DyCuO<sub>2</sub> (#166), substitutional N on the O site / an ML model of the study of a defect (r2SCAN, against HSE06's band edges, with one trapped carrier's self-interaction removed) (remark: further charges may be stable) / defect formation energy at mid-gap under the most favorable growth conditions 3.69 eV